Estimates from a network trained on simulations for possibly hypothetical materials (not first-principles results).

At the ML-r²SCAN level, CaSc2PaFeC2 (Amm2) shows a reflectance at 550 nm of 42.3 %.